Surrogate-model predictions

monoclinic HfO2 (P21/c), P on Hf's site next to interstitial Cr by surrogate hybrid DFT (HSE06) → E_bind ((P_Hf-Cr_i)⁰ formed from P_Hf⁰ + Cr_i⁰, isolated defects minus complex) 1.89 eV
Si2N2O (Cmc21), Te on N's site next to a vacancy of O by surrogate hybrid DFT (HSE06) → E_bind ((Te_N-v_O)²⁺ formed from Te_N¹⁺ + v_O¹⁺, isolated defects minus complex) 0.73 eV
θ-Al2O3, diffusion of the Fe_Al-v_Al complex, q = -2 by ML-predicted DFT (r2SCAN) → migration barrier 2.76 eV
gallium nitride GaN, defect pair of a Sn atom occupying a Ga lattice site and a C interstitial (Sn_Ga–C_i) by estimated hybrid DFT (HSE06) (remark: shallow levels aren't counted) → (0/1−) CTL above the VBM 3.2 eV
magnesium oxide MgO, defect pair of a Li atom occupying a Mg lattice site and a K interstitial (Li_Mg–K_i) by surrogate hybrid DFT (HSE06) (remark: shallow levels aren't counted) → (1+/0) CTL above the VBM 0.16 eV
SiC (P63mc), Nb migration by the interstitial mechanism, 4H, charge 0 by ML-hybrid DFT (HSE06) → migration barrier 2.34 eV
monoclinic ZrO2, Mn_i diffusion, q = +1 by ML-hybrid DFT (HSE06) → migration barrier 2.85 eV
Si, defect pair of an Al substitutional and a Mn interstitial (Al_Si–Mn_i) by surrogate hybrid DFT (HSE06) → E_bind (neutral pair from neutral constituents, isolated defects minus complex) 1.69 eV
wurtzite BeO (P63mc), C on O's site next to Cu on Be's site by ML-predicted hybrid DFT (HSE06) → E_bind ((C_O-Cu_Be)³⁺ formed from C_O³⁺ + Cu_Be⁰, isolated defects minus complex) 2.54 eV
tetragonal SrTiO3, Cl_i diffusion, q = +3 by ML-estimated DFT (r2SCAN) → migration barrier 1.71 eV
ZrSiO4 (I41/amd), Sn on Zr's site next to Zr on Si's site by estimated hybrid DFT (HSE06) → E_bind (neutral pair from neutral constituents, isolated defects minus complex) 0.26 eV
A-type La2O3, defect pair of a Cu atom occupying a La lattice site and a Si atom occupying an O lattice site (CuLa–SiO) by ML-predicted hybrid DFT (HSE06) (remark: shallow levels aren't counted) → (2+/0) CTL above the VBM 3.14 eV
gallium arsenide GaAs, defect pair of an In atom occupying a Ga lattice site and a Re atom occupying a Ga lattice site (InGa–ReGa) by surrogate hybrid DFT (HSE06) (remark: shallow levels aren't counted) → (1+/0) CTL above the VBM 0.64 eV
molybdenite (MoS2) (P63/mmc), defect pair of a Zn atom occupying a Mo lattice site and a N interstitial (Zn_Mo–N_i) by ML-predicted hybrid DFT (HSE06) (remark: shallow levels aren't counted) → (1+/0) CTL above the VBM 0.01 eV
zinc oxide ZnO, defect pair of Zn on the O site and a missing O atom (ZnO–VO) by ML-hybrid DFT (HSE06) → E_bind (Fermi level at the valence band maximum, isolated defects minus complex) -1.93 eV
rutile GeO2, defect pair of a S atom occupying an O lattice site and a Si atom occupying an O lattice site (SO–SiO) by ML-estimated hybrid DFT (HSE06) (remark: shallow levels aren't counted) → (0/1−) CTL above the VBM 3.15 eV
cubic Y2O3 (Ia-3), Zn on Y's site next to a vacancy of Y by estimated hybrid DFT (HSE06) (remark: shallow levels aren't counted) → (1+/0) CTL above the VBM 0.97 eV
ordered Hf0.5Zr0.5O2 (Pc), defect pair of a Ge atom occupying a Zr lattice site and a Mg atom occupying a Zr lattice site (GeZr–MgZr), atomically ordered alloy by surrogate hybrid DFT (HSE06) → E_bind ((Ge_Zr-Mg_Zr)⁴⁻ formed from Ge_Zr²⁻ + Mg_Zr²⁻, isolated defects minus complex) -0.26 eV
HfSiO4 (I41/amd), Fe on Si's site next to Sb on Hf's site by surrogate hybrid DFT (HSE06) (remark: shallow levels aren't counted) → (0/1−) CTL above the VBM 4.29 eV
C (Fd-3m), defect pair of a Si substitutional and a Cr interstitial (Si_C–Cr_i) by ML-hybrid DFT (HSE06) → E_bind ((Si_C-Cr_i)¹⁺ formed from Si_C⁰ + Cr_i¹⁺, isolated defects minus complex) 0.35 eV
monoclinic Ga2O3, defect pair of a missing Ga atom and a native O interstitial (v_Ga–O_i) by ML-hybrid DFT (HSE06) (remark: shallow levels aren't counted) → (0/1−) CTL above the VBM 1.78 eV
AlN (P63mc), Ge migration by the interstitial mechanism, wurtzite, charge +2 by ML-estimated hybrid DFT (HSE06) → migration barrier 1.06 eV
bixbyite In2O3 (Ia-3), Ca on In's site next to S on O's site by ML-hybrid DFT (HSE06) (remark: shallow levels aren't counted) → (3+/1+) CTL above the VBM 1.34 eV
zinc telluride ZnTe, Ge_i diffusion, q = +1 by estimated DFT (r2SCAN) → migration barrier 0.63 eV